Estimated by a model fitted to DFT

{"formula": "wurtzite ZnO", "case": "C on Zn's site next to interstitial Ni", "xc": "estimated HSE06", "complex binding energy for total charge +3 [eV]": -0.16}
{"formula": "C-type Sc2O3", "case": "nearest-neighbor pair of Ta on the Sc site and B at a Sc site", "xc": "estimated HSE06", "binding energy of the pair in charge state +2 [eV]": 0.59}
{"formula": "bixbyite In2O3", "sg": "Ia-3", "case": "nearest-neighbor pair of yttrium substituting for indium and an Al_In substitution", "xc": "surrogate HSE06", "binding energy of the 0 complex [eV]": 0.05}
{"formula": "alpha-Al2O3", "case": "molybdenum in place of one aluminum atom paired with substitutional silicon on the aluminum sublattice", "xc": "surrogate HSE06", "binding energy (positive if they attract) (between neutral defects) [eV]": 2.06}
{"formula": "ZnTe", "sg": "F-43m", "case": "C_i in charge state -2, zinc-blende", "xc": "estimated r2SCAN", "diffusion barrier [eV]": 0.8}
{"formula": "α-quartz SiO2", "sg": "P3221", "case": "K on Si's site next to P on O's site", "xc": "ML-predicted HSE06", "binding energy, neutral complex from neutral partners [eV]": 6.96}
{"formula": "orthorhombic Si2N2O", "case": "Ga in place of one Si atom paired with a Cu atom at an interstitial site", "xc": "estimated HSE06", "complex binding energy with E_F at mid-gap [eV]": 1.14}
{"formula": "SiC", "sg": "P63mc", "case": "Ba on the Si site paired with a Si vacancy in charge state -2, 4H", "xc": "ML-predicted r2SCAN", "migration energy [eV]": 3.7}